Surrogate-model predictions

ML-estimated r2SCAN+rVV10 predicts that TaON (100)/HfO2 (010) (Pbca) has a work of separation of 3.66 J/m².

ML-estimated r2SCAN+rVV10 gives FeCo (110)/Cs2O (0001) (remark: this method failed a lab check: work of separation) a work of separation of 0.6 J/m².

ML-estimated r2SCAN+rVV10 predicts that CoB (110)/VTc (100) has a work of separation of 5.52 J/m².

ML-estimated r2SCAN+rVV10 gives Ac (111)/hexagonal MoS2 (0001) (remark: this method failed a lab check: work of separation) a work of separation of 1.36 J/m².

ML-estimated r2SCAN+rVV10 predicts that Ti2AlC (0001)/Au2O3 (010) (remark: this method failed a lab check: work of separation) has a work of separation of 8.63 J/m².

ML-estimated r2SCAN+rVV10 predicts that WC (10-10)/Ti2O (01-11) has a work of separation of 5.17 J/m².

ML-estimated r2SCAN+rVV10 gives FeNi (100)/LiPd (10-11) a work of separation of 2.92 J/m².

ML-estimated r2SCAN+rVV10 predicts that Pnma SrV2O6(001) on P63/mmc MoTe2(0001) has a work of separation of 0.28 J/m².

ML-estimated r2SCAN+rVV10 gives NbTe2 (20-1)/SrMg2N2 (0001) (remark: this method failed a lab check: work of separation) a work of separation of 0.74 J/m².

ML-estimated r2SCAN+rVV10 gives ErMg (111)/Ni2Ge (001) a work of separation of 3.67 J/m².

ML-estimated r2SCAN+rVV10 gives Pm-3m VRh3(100) on C2/m NbTe2(10-1) a work of separation of 2.14 J/m².

ML-estimated r2SCAN+rVV10 gives C2/m Sr2Ru3O10(10-1) on P4/nmm NdOBr(001) (remark: this method failed a lab check: work of separation) a work of separation of 0.68 J/m².

ML-estimated r2SCAN+rVV10 gives SrSn (010)/RhSi (110) a work of separation of 1.51 J/m².

ML-estimated r2SCAN+rVV10 gives BaPd (010)/PbClF (001) (remark: this method failed a lab check: work of separation) a work of separation of 0.42 J/m².

ML-estimated r2SCAN+rVV10 predicts that Ba2ZnN2 (101)/TeO3 (11-20) has a work of separation of 1.65 J/m².

ML-estimated r2SCAN+rVV10 gives Cmcm AgCuS(001) on F-43m AlP(111)A a work of separation of 2.32 J/m².

ML-estimated r2SCAN+rVV10 predicts that TaN (10-10) (P-62m)/LiRhO2 (0001) (remark: this method failed a lab check: work of separation) has a work of separation of 2.62 J/m².

ML-estimated r2SCAN+rVV10 gives P-3m1 Ni2In3(01-11) on Fm-3m ErSb(100) a work of separation of 1.26 J/m².

ML-estimated r2SCAN+rVV10 predicts that FeRh (110)/B6P (10-11) (remark: this method failed a lab check: work of separation) has a work of separation of 4.38 J/m².

ML-estimated r2SCAN+rVV10 predicts that HfTe2 (0001)/LuMg (111) has a work of separation of 1.4 J/m².

ML-estimated r2SCAN+rVV10 gives Bi2Se3 (0001)/ZrS2 (0001) a work of separation of 0.23 J/m².

ML-estimated r2SCAN+rVV10 gives the rock salt-type ZrC (110)–Au (111) interface (remark: this method has passed no lab check, and failed one on pairs that react) a work of separation of 2.97 J/m².

ML-estimated r2SCAN+rVV10 gives P63/mmc AuSn(10-11) on F-43m NiMnSb(110) a work of separation of 1.74 J/m².

ML-estimated r2SCAN+rVV10 predicts that P3121 GeO2(10-10) on P42/mnm ZnF2(110) has a work of separation of 1.61 J/m².

ML-estimated r2SCAN+rVV10 gives Bi2Se3 (0001)/GaAs (111)A a work of separation of 0.35 J/m².

ML-estimated r2SCAN+rVV10 predicts that Fd-3m LiGa(111) on P4/nmm SnO(001) (remark: this method failed a lab check: work of separation) has a work of separation of 0.39 J/m².

ML-estimated r2SCAN+rVV10 predicts that LaSb (100)/Ta5B6 (010) has a work of separation of 2.3 J/m².

ML-estimated r2SCAN+rVV10 predicts that WTe2 (001)/KN3 (100) (remark: this method failed a lab check: work of separation) has a work of separation of 0.23 J/m².

ML-estimated r2SCAN+rVV10 gives monoclinic HfO2 (11-1)/InAs (110) a work of separation of 0.67 J/m².

ML-estimated r2SCAN+rVV10 predicts that GaAs (110)/SrN6 (113) has a work of separation of 0.32 J/m².

ML-estimated r2SCAN+rVV10 predicts that SrMg2Sb2 (0001)/KLuS2 (0001) has a work of separation of 0.24 J/m².

ML-estimated r2SCAN+rVV10 predicts that LiCoO2 (10-14)/Sr3Sn2O7 (100) has a work of separation of 0.96 J/m².